Sc2GeSe4 (Fd-3m), Mg on Sc's site / an ML model of the study of a defect (r²SCAN+rVV10, against HSE06's band edges) (remark: further charges may be stable) / formation energy of the defect with the Fermi level at mid-gap, under growth conditions that favour it -0.3 eV